Estimated by a model fitted to DFT

According to estimated HSE06, C on O's site next to a vacancy of Ga in β-Ga2O3 has a binding energy (Fermi level at the conduction band's bottom) of -0.43 eV.
At the ML-predicted HSE06 level, a complex of substitutional B on the Sn sublattice and Y replacing a Sn atom in rutile SnO2 (space group P42/mnm) shows a binding energy for E_F pinned at the conduction band's bottom of 0.13 eV.
At the surrogate HSE06 level, the N_O substitutional defect in the first coordination shell of interstitial K in hexagonal La2O3 shows a binding energy (positive if they attract) (N_O(+5) + K_i(+1) → N_O–K_i(+6)) of -0.25 eV.
According to ML-predicted HSE06, the La_Ge-Sb_Ge complex in rutile GeO2 (space group P42/mnm) has a binding energy (positive if they attract) (between neutral defects) of 3.35 eV.
According to surrogate HSE06, the 1NN complex of Ti occupying one Si site with the Sc_C substitutional defect in 4H-SiC (space group P63mc) has a neutral binding energy of 0.91 eV.
At the ML-estimated HSE06 level, one O atom in an interstitial position with substitutional Al on the Si site as its nearest neighbour in quartz (SiO2) (space group P3221) shows a binding energy of the complex formed via Al_Si(0) + O_i(+1) → Al_Si–O_i(+1) of 1.71 eV.
According to ML-predicted HSE06, the Te_O substitutional defect as a nearest neighbour of the Be-on-Hf substitution in monoclinic HfO2 has a binding energy (positive if they attract) (Be_Hf(-2) + Te_O(0) → Be_Hf–Te_O(-2)) of 2.01 eV.
At the surrogate HSE06 level, N on As's site next to Sr on Ga's site in zinc-blende GaAs (space group F-43m) shows an equilibrium binding energy at the valence band's top of 0.92 eV.
At the ML-hybrid DFT (HSE06) level, O on N's site next to interstitial vanadium (V, which isn't a vacancy) in β-Si3N4 (space group P63/m) shows a binding energy E_b (energy cost of separating the pair) for (O_N–vanadiumᵢ)¹⁺ from O_N¹⁺ + vanadiumᵢ⁰ of 0.84 eV.
According to ML-predicted HSE06, the 1NN complex of the Cl interstitial with a single Na interstitial in sapphire (Al2O3) has a binding energy (positive if they attract) (between neutral defects) of 4.33 eV.
According to ML-HSE06, C on Hf's site next to Zn on Zr's site in HfZrO4 (space group Pc) (an ordered alloy) has a binding energy (attraction positive) for C_Hf(+2) + Zn_Zr(+1) → C_Hf–Zn_Zr(+3) of 1.31 eV.
At the ML-predicted HSE06 hybrid DFT level, a pair made of hafnium incorporated on the gallium sublattice and interstitial vanadium in GaN shows a binding energy Eb (energy released on pairing) for Fermi level at the conduction band minimum of 0.59 eV.